Compound	Space group	Case	Method	Remark	Formation energy with the Fermi level at midgap [eV]
Fe3Al2Si3	P-1	point defect Sn_Si, in the growth regime where the defect forms most readily	ML-r2SCAN with HSE06 band edges	further charges may be stable	1.30
Ga2Al2SeS3	C2	point defect Si_Al, in the growth regime where the defect forms most readily	ML-r2SCAN with HSE06 band edges	further charges may be stable	0.78
Ag5SbSe4	Cmc21	point defect Sb_Se, in the growth regime where the defect forms most readily	ML-r2SCAN with HSE06 band edges	further charges may be stable	1.08
GaBiTe3	Pnma	point defect Ag_Ga, in the growth regime where the defect forms most readily	ML-r2SCAN+rVV10 with HSE06 band edges	further charges may be stable	0.74